Output of a DFT surrogate for materials that may not exist.

When oxygen vacancy hopping in Zn2Zr7O16 [R-3] (ion charge: -2, path: the easiest) is calculated with ML-r2SCAN on a learned potential's paths, the activation barrier for hopping is 0.8 eV.